At the ML-HSE06 hybrid DFT level, Mo2O3Br3 (Pmmm, orthorhombic) shows a predicted electronic band gap of 0.04 eV.

According to ML-HSE06 hybrid DFT, GdIn4SiTeO8 (P4/mmm, tetragonal) has a predicted electronic band gap of 0.04 eV.

At the ML-HSE06 hybrid DFT level, MnTl8(PF6)7F6 (P1, triclinic) shows a predicted electronic band gap of 2.98 eV.

According to ML-HSE06 hybrid DFT, Li2Ga3SbO8 (P4332, cubic) has a predicted electronic band gap of 4.91 eV.

At the ML-HSE06 hybrid DFT level, CuMgIn4S8 (R3m) shows a predicted electronic band gap of 0.00 eV.

According to ML-HSE06 hybrid DFT, NH4Ga(B2Se4)2·2H2O (P6222) has a predicted electronic band gap of 2.80 eV.

According to ML-HSE06 hybrid DFT, CsRbNa3AlTe4 (P4/nmm, tetragonal) has a predicted electronic band gap of 2.77 eV.

At the ML-HSE06 hybrid DFT level, C21H14Br2O (P21) shows a predicted electronic band gap of 3.32 eV.